Q: What does ML-r2SCAN+rVV10 give for the Ga(010)/MgAl2O4(001) interface (remark: this method failed a lab check)?
A: The ideal work of separation (W_sep) is 0.42 J/m².

Task: estimate the ML-r2SCAN+rVV10 result for the Al(001)/Zr-terminated CaZrO3(010) interface (remark: this method failed a lab check).
Answer: ideal work of separation (W_sep) 1.26 J/m²

Q: What does ML-r2SCAN+rVV10 give for the Au(001)/ZnGa2O4(001) interface (remark: this method failed a lab check)?
A: The ideal work of separation (W_sep) is 0.99 J/m².

Q: What does ML-r2SCAN+rVV10 give for the K(110)/VB(101) interface (remark: this method failed a lab check)?
A: The ideal work of separation (W_sep) is 1.09 J/m².

Task: estimate the ML-r2SCAN+rVV10 result for Ir(111) on Nb-ended Nb2AlC(0001) (211 MAX structure) (remark: this method failed a lab check).
Answer: ideal work of separation (W_sep) 6.32 J/m²

Q: What does ML-r2SCAN+rVV10 give for the TiN(001)/W2B(101) interface (remark: this method failed a lab check)?
A: The ideal work of separation (W_sep) is 2.97 J/m².

Q: What does ML-r2SCAN+rVV10 give for the La(001)/TiSi-terminated Ti5Si3(10−11) interface (remark: this method failed a lab check)?
A: The ideal work of separation (W_sep) is 2.55 J/m².

Q: What does ML-r2SCAN+rVV10 give for Rh(001) on VC(110) (rock salt structure) (remark: this method failed a lab check)?
A: The ideal work of separation (W_sep) is 5.34 J/m².

Q: What does ML-r2SCAN+rVV10 give for Pt(001) on ZrSi(210) (FeB structure) (remark: this method failed a lab check)?
A: The ideal work of separation (W_sep) is 4.85 J/m².

Task: estimate the ML-r2SCAN+rVV10 result for the W(110)/BaO-terminated BaZrO3(001) interface (remark: this method failed a lab check).
Answer: ideal work of separation (W_sep) 1.01 J/m²

Q: What does ML-r2SCAN+rVV10 give for the CoAl(110)/KTaO3(110) interface (remark: this method failed a lab check)?
A: The ideal work of separation (W_sep) is 1.14 J/m².

Q: What does ML-r2SCAN+rVV10 give for the Tl(0001)/YAlO3(100) interface (remark: this method failed a lab check)?
A: The ideal work of separation (W_sep) is 0.61 J/m².

Q: What does ML-r2SCAN+rVV10 give for the Pt3Sn(111)/YPO4(100) interface (remark: this method failed a lab check)?
A: The ideal work of separation (W_sep) is 0.74 J/m².

Task: estimate the ML-r2SCAN+rVV10 result for the CuPd(110)/NbB(010) interface (remark: this method failed a lab check).
Answer: ideal work of separation (W_sep) 4.23 J/m²

Q: What does ML-r2SCAN+rVV10 give for the Cu3Au(111)/BaWO4(001) interface (remark: this method failed a lab check)?
A: The ideal work of separation (W_sep) is 0.54 J/m².

Task: estimate the ML-r2SCAN+rVV10 result for Ag(111) on CuAlO2(01−12) (delafossite structure) (remark: this method failed a lab check).
Answer: ideal work of separation (W_sep) 0.87 J/m²

Task: estimate the ML-r2SCAN+rVV10 result for the Li(110)/La2SiO5(100) interface (remark: this method failed a lab check).
Answer: ideal work of separation (W_sep) 1.06 J/m²

Task: estimate the ML-r2SCAN+rVV10 result for CuPd(110) on AlN(11−20) (wurtzite structure) (remark: this method failed a lab check).
Answer: ideal work of separation (W_sep) 2.12 J/m²

Task: estimate the ML-r2SCAN+rVV10 result for Rh(001) on TiSi(210) (FeB structure) (remark: this method failed a lab check).
Answer: ideal work of separation (W_sep) 5.07 J/m²

Q: What does ML-r2SCAN+rVV10 give for the Be(0001)/SrO(110) interface (remark: this method failed a lab check)?
A: The ideal work of separation (W_sep) is 1.59 J/m².

Q: What does ML-r2SCAN+rVV10 give for the NiAl(110)/bixbyite-type In2O3(110) interface (remark: this method failed a lab check)?
A: The ideal work of separation (W_sep) is 1.86 J/m².

Q: What does ML-r2SCAN+rVV10 give for the Ga(010)/HfSiO4(100) interface (remark: this method failed a lab check)?
A: The ideal work of separation (W_sep) is 0.75 J/m².

Task: estimate the ML-r2SCAN+rVV10 result for Sn(100) on VC(001) (rock salt structure) (remark: this method failed a lab check).
Answer: ideal work of separation (W_sep) 1.10 J/m²

Q: What does ML-r2SCAN+rVV10 give for the Fe(110)/LaAlO3(10−14) interface (remark: this method failed a lab check)?
A: The ideal work of separation (W_sep) is 1.74 J/m².